Output of a DFT surrogate for materials that may not exist (not calculations).

tetragonal Ba4 Bi1 Sn1 [No. 141] by ML-r²SCAN => shear modulus 11.7 GPa
orthorhombic N1 Ni1 Ta1 [No. 62], neutral nitrogen vacancy defect, N-rich by ML-r²SCAN => defect formation energy 2.44 eV
1L SnS2/Pb(110) by ML-r2SCAN+rVV10 => unrelaxed work of separation 0.53 J/m²
a-B–Si–O–N (23.3 at.% B, 18.3 at.% Si, 32.1 at.% O and 26.3 at.% N) by ML-r2SCAN with HSE06's shift (remark: a learned potential made the glass; this method failed a lab check) => estimated Tauc gap 5.01 eV